Estimates, from a fitted model

Columns: ML-estimated elastic constant C33 [GPa]; ML-estimated coefficient of thermal expansion [10⁻⁶ K⁻¹]; ML-estimated total thermal conductivity [W m⁻¹ K⁻¹]
F is 11.0, 44.1, 2.33
LiMgBSb2 is 71, 12.8, 4.53
AsPS4 is 27.3, 21.3, 2.34
hexagonal SbO (P-6m2) is 77, 16.6, 6.7
Zr0.98Hf0.02 is 160, 6.1, 20.2
Fe2O is 241, 13.1, 10.8
TaIr2 is 561, 6.3, 17.6
La2Ti is 65, 9.6, 7.3
EuZn4As is 108, 17.6, 6.3
CsCoBr3 is 34.9, 30.7, 0.76
Ni3Pd2 is 236, 13.5, 108
MgB2CSe2 is 155, 6.3, 10.8
AlVO4 is 206, 6.9, 4.45
Sr3Sm4O9 is 203, 10.4, 1.82